Rough figures, taken from calculations and perturbed at random.

With exchange and correlation described by approximate r2SCAN+rVV10, the unrelaxed W_sep for a Mo(110) contact to 1L GaTe is about 1.43 J m-2.
Density functional theory with approximate r2SCAN puts the rigid work of separation for Sn₃W on an Al₂O₃ substrate (remark: a learned potential made the glass) at about 0.29 J m-2.
System: an In(001) contact to 1L WSi₂N₄; functional: approximate r2SCAN+rVV10; unrelaxed W_sep: about 0.42 J m-2.
Note on monolayer MoSSe (S side down) on AuAl2(111): unrelaxed W_sep with approximate r2SCAN+rVV10 is about 0.8 J m-2.
Here the rigid work of separation for largely disordered Pb₃Al on an Al₂O₃ substrate, with 4.5 interfacial O atoms per nm² (remark: a learned potential made the glass) is given by approximate r2SCAN as about 3.16 J m-2.
Next is Os₃Tl on a ZrO₂ substrate (remark: a learned potential made the glass), where approximate r2SCAN puts the rigid work of separation at about 0.3 J m-2.
With approximate r2SCAN, the rigid work of separation for Zn3Pt on amorphous HfO2 (remark: a learned potential made the glass) is about 1.29 J m-2.
For the unrelaxed W_sep of a VS₂ contact to 1L GeSe, approximate r2SCAN+rVV10 yields about 0.58 J m-2.
Entry for crystalline NbZrN₂ on a HfO₂ substrate (remark: a learned potential made the glass): approximate r2SCAN rigid work of separation = 2.36 J m-2.
For reference, the approximate r2SCAN+rVV10 unrelaxed W_sep for a 1T-TaS₂ contact to 1L MoSSe (S side down) is 0.30 J m-2.
Next is a ZrC(100) contact to 1L HfSe₂, where approximate r2SCAN+rVV10 puts the unrelaxed W_sep at 0.7 J m-2.
For an AuIn₂(111) contact to 1L Bi₂Te₃, we find the approximate r2SCAN+rVV10 unrelaxed W_sep to be 0.3 J m-2.
